| crystal | symmetry | system | functional | remark | result |
|---|---|---|---|---|---|
| GeMgTe<sub>3</sub>/GaN insulator-semiconductor interface | - | - | ML-r²SCAN with hybrid band edges | a learned potential made the glass; this method failed a lab check | electron barrier 0.81 eV |
| Mn4NiPt5 | Pmmm | - | ML-DFT (r2SCAN) | - | plasma frequency 3.29 eV |
| cubic HfO<sub>2</sub> (111) deposited on WB<sub>2</sub> (10-12) | - | - | ML-r²SCAN+rVV10 | this method failed a lab check | work of separation 1.72 J/m² |
| ScBeAsS | P-1, #2 | - | ML-HSE06+D3 | - | energy of formation -1.23 eV/atom |
| TlAgZn<sub>2</sub>O<sub>4</sub> (10-11) surface | R-3m, #166 | - | ML-DFT (r2SCAN) | - | adsorption energy of H2O by r2SCAN -0.87 eV |
| In<sub>0.6</sub>Ti<sub>0.4</sub>O<sub>1.7</sub>/GaN insulator-semiconductor interface | - | - | ML-r²SCAN with hybrid band edges | a learned potential made the glass; this method failed a lab check | electron barrier -0.28 eV |
| aluminium sulfide (Al<sub>2</sub>S<sub>3</sub>) | Fddd, #70 | (010)-oriented surface | ML-RPBE | - | adsorption energy of H by RPBE 0.95 eV |
| CaS (100) deposited on GdNbO<sub>4</sub> (22-1) | - | - | ML-r²SCAN+rVV10 | this method failed a lab check | work of separation 1.01 J/m² |